# Output of a DFT surrogate for known or invented materials (not calculations)

[ML-DFT-r2SCAN] CsBa2WO4N [#99]: bulk modulus B_0 = 59 GPa
[ML-DFT-r2SCAN] Y9ZrBi3O20 [#160]: ε_∞ (r2SCAN) = 4.26